Values estimated by a neural network:

According to ML-HSE, K2Zr3S6(S2) (C2/m) has an electronic permittivity of 5.20.
At the ML-HSE06, on the structure from r2SCAN+U level, monoclinic CrFeF5 (Cm) shows an electronic permittivity of 2.39.